Machine-learning estimates, not calculations

CuSe₂(101) on top of NbIr(110)
functional: surrogate r²SCAN+rVV10
interfacial work of separation: 3.66 J/m2

CsHgF₃(110) on top of Ho₂O₂Se(011̄1)
functional: surrogate r²SCAN+rVV10
interfacial work of separation: 1.16 J/m2